Estimated by a model fitted to DFT

## 4H-SiC, B occupying one C site and the Cl interstitial side by side
estimated HSE06 results
remark: shallow levels aren't counted
transition level above valence band (+2/+1): 0.26 eV